I₂Br₃F₃ in P4̄ by ML-r2SCAN+rVV10 → predicted band gap with SOC 1.70 eV
ZnMg₂F₆ in Pnnm by ML-DFT (r2SCAN) → predicted band gap with SOC 6.23 eV
Bi₂GeF₁₂ in P1̄ by ML-r2SCAN+rVV10 → predicted band gap with SOC 2.08 eV
ordered K₀.₇₅Rb₀.₂₅MgGaF₆ in P1̄ by ML-hybrid DFT (HSE06) → predicted band gap with SOC 8.43 eV
RbNbSe2 in P21/m by ML-r2SCAN+rVV10 → predicted band gap with SOC 0.18 eV
AlMn₂C in R3m by ML-DFT (r2SCAN) → predicted band gap with SOC 0.01 eV
NiBi₂₅O₄₀ in P6₃22 by ML-r2SCAN+U → predicted band gap with SOC 0.51 eV
NaH₃Se₂O₆ in P2₁/c by ML-hybrid DFT (HSE06) → predicted band gap with SOC 5.86 eV
Zn3Ru2IrSb3 in P-62m by ML-DFT (r2SCAN) → predicted band gap with SOC 0.00 eV
CuWTa₂ in P4/nmm by ML-DFT (r2SCAN) → predicted band gap with SOC 0.00 eV
Hf11Sn7RhAu in Cmm2 by ML-DFT (r2SCAN) → predicted band gap with SOC 0.00 eV
Pt₂ZnTa in I4/mmm by ML-DFT (r2SCAN) → predicted band gap with SOC 0.00 eV
Pt₂CuAg₂O₆ in C2/m by ML-hybrid DFT (HSE06) → predicted band gap with SOC 2.46 eV
Bi₂Rh₂LaSc in Pmn2₁ by ML-DFT (r2SCAN) → predicted band gap with SOC 0.09 eV
Cr₇AlAg₈S₁₆ in C2/m by ML-r2SCANh → predicted band gap with SOC 1.94 eV
RhPtIrZr in I4̄m2 by ML-DFT (r2SCAN) → predicted band gap with SOC 0.00 eV